These calculated values have been blurred a little, so none is exact.

For the conduction band offset (Al0.75Ga0.25Sb relative to AlSb) of the junction between aluminum antimonide and AlxGa1−xSb (x = 0.75), strained to GaSb (001), approximate HSE06 + SOC yields 0.24 eV.
Approximate PBE0 (2+/0) thermodynamic transition level above the valence band edge for S at the O position in monoclinic gallium sesquioxide: about 1.86 eV.
Property: W_sep; system: Im-3m Cr(111) on P63/mmc CuS(0001); approximate r2SCAN+rVV10 value: 3.42 J/m2.
The entry for a Σ7(123) grain boundary in W with O for its roomy atom records the approximate DFT (r2SCAN) E_seg per defect as -3.9 eV.
For a system consisting of diffusion of interstitial Ag in rutile germanium(IV) oxide (+1 charge state), the approximate DFT (r2SCAN) upper-bound estimate of the three-dimensional migration energy barrier is 1.7 eV.
As for In on Ga's site next to Mg on Ga's site in wurtzite GaN (P63mc), the E_bind for Fermi level at the conduction band minimum (energy cost of separating the pair) with approximate hybrid DFT (HSE06) comes out at about 0.6 eV.
Modelling a F–Y defect pair (F_O–Y_Zr) in zircon (ZrSiO4) (remark: the host may rearrange around F_O–Y_Zr(-2); the host may rearrange around F_O(-1)) with approximate hybrid DFT (HSE06), one finds that the E_bind for F_O′ + Y_Zr′ → (F_O–Y_Zr)′′ (energy cost of separating the pair) is -0.19 eV.
This section concerns N on P's site next to O on P's site in zinc-blende GaP (F-43m), whose E_bind for neutral pair from neutral constituents (energy cost of separating the pair) in approximate hybrid DFT (HSE06) is about 0.31 eV.
The table lists the approximate hybrid DFT (HSE06) E_bind for Ga_Sn^× + Ta_Sn^• → (Ga_Sn–Ta_Sn)^• (energy cost of separating the pair) for a Ga–Ta defect pair (Ga_Sn–Ta_Sn) in cassiterite (tin(IV) oxide) as 0.10 eV.
For the dopant energy in bulk Al0.25Ga0.75N relative to bulk GaN of Sc replacing Al or Ga at the interface of Al0.25Ga0.75N grown on GaN(0001) (areal density 2.85 × 10¹⁴ cm⁻²), approximate DFT (r2SCAN) yields -0.03 eV.
Our approximate r2SCAN+rVV10 with HSE06 band edges estimate of the conduction band offset (Mo0.25W0.75S2 relative to WTeSe) for Mo0.25W0.75S2 on WTeSe is about -0.27 eV.
